Machine-learning estimates, not calculations

| compound | symmetry | case | theory | remark | result |
|---|---|---|---|---|---|
| InGaZnO4 | P2/m | interstitial Be next to interstitial K, an ordered alloy | ML-estimated hybrid DFT (HSE06) | shallow levels aren't counted | (+3/+1) thermodynamic transition level above the valence band edge 2.94 eV |
| monoclinic HfO2 | P21/c | interstitial C next to interstitial Ni | ML-predicted hybrid DFT (HSE06) | shallow levels aren't counted | (−3/−4) thermodynamic transition level above the valence band edge 5.58 eV |
| zinc-blende Si0.5Ge0.5 | - | complex of S at the Si position and interstitial Mn, an ordered alloy | ML-hybrid DFT (HSE06) | shallow levels aren't counted | (+2/+1) thermodynamic transition level above the valence band edge 0.13 eV |
| β-Ga2O3 | C2/m, #12 | complex of Sn at the Ga position and interstitial Li | estimated hybrid DFT (HSE06) | shallow levels aren't counted | (+2/0) thermodynamic transition level above the valence band edge 4.13 eV |